# Values estimated by a neural network for real and hypothetical materials (not calculations)

a-Zn-In-P-O (cation ratio Zn:In:P = 53:31:16) by ML-r2SCAN+rVV10 (remark: a learned potential made the glass) => Young modulus 89 GPa